Estimates, from a fitted model

For each compound: ML-estimated elastic constant C11 [GPa]; ML-estimated melting point [K]; ML-estimated volume per atom V₀ [Å^3]; ML-estimated maximum zone-centre phonon frequency [wavenumbers]; ML-estimated Knoop hardness [GPa]
Ti(TeO4)2 211, 1289, 12.0, 902, 8.4
ScRh2 245, 1933, 16.0, 287, 5.7
MnAu3 171, 1341, 16.5, 175, 1.80
La2Hf0.75Zr1.25O7 283, 2620, 14.2, 774, 10.5
YNiSn3Ge 135, 1071, 21, 226, 3.44
La4Tl3Cu4AsO13 161, 1448, 15.1, 694, 4.54
I3N 13.6, 306, 37, 793, 0.69
Si0.84Ge0.16 164, 1466, 20, 511, 9.4
Ga0.4Al0.6Sb (space group F-43m, no. 216) 91, 1057, 29, 331, 4.10
MoS1.2P0.8 243, 1454, 16.7, 503, 6.5
K7Zn2Cl11 32.3, 791, 28, 283, 0.476
Cd2Sn 67, 522, 26, 109, 1.13
Ti7Ge 192, 1752, 17.0, 314, 5.9
Sr4AlAsPdO10 154, 1641, 13.9, 833, 7.1
TiCd0.1B1.87 573, 3041, 9.1, 876, 23.1
Tl6SnAs2O7 48.4, 863, 20, 722, 1.65
Cu54Mn23Al23 (space group Fm-3m, no. 225) 131, 1259, 13.2, 288, 3.19
Ni2NbTl 179, 1480, 14.7, 196, 3.04
Mn0.08Al8CaFe3.92 235, 1505, 15.0, 402, 7.8
SiMo5C2 450, 2395, 12.5, 668, 11.9
CaHo2Si2 (space group I4/mmm) 132, 1931, 24, 299, 5.0
Zr1.35Sc0.65 115, 1705, 24, 203, 1.60
GdP2B 190, 1801, 17.2, 755, 8.3
Er2RuAl4Ge2 173, 1584, 18.7, 366, 4.06